Estimates for ideal, clean interfaces

Within ML-estimated r2SCAN+rVV10, L12 Ni3Si(100) on top of hexagonal YSi2(10-10) is found to have a separation work of 4.16 J m-2.

Within ML-estimated r2SCAN+rVV10, tetragonal Ta3B2(111) on top of rhombohedral RbTbSe2(10-11) (remark: this method failed a lab check: work of separation) is found to have a separation work of 1.34 J m-2.

Within ML-estimated r2SCAN+rVV10, hexagonal PtSn(10-10) on top of cubic perovskite KMgH3(110) (remark: this method failed a lab check: work of separation) is found to have a separation work of 0.86 J m-2.

orthorhombic TiSi(110) on top of chalcopyrite AgAlTe2(110) was studied in ML-estimated r2SCAN+rVV10 (remark: this method failed a lab check: work of separation), where its separation work equals 1.01 J m-2.

I41/a SrAu2O4(110) on Cmc21 Al4CO4(110) was studied in ML-estimated r2SCAN+rVV10, where its separation work equals 1.97 J m-2.

Within ML-estimated r2SCAN+rVV10, tetragonal NbPd3(112) on top of cubic BeS(110) (remark: this method failed a lab check: work of separation) is found to have a separation work of 1.49 J m-2.

Within ML-estimated r2SCAN+rVV10, Ccce AuSn4(001) on I4/mmm In(110) is found to have a separation work of 1 J m-2.

Fm-3m Co2FeAl(100) on P4/nmm LaOCl(001) was studied in ML-estimated r2SCAN+rVV10 (remark: this method failed a lab check: work of separation), where its separation work equals 0.92 J m-2.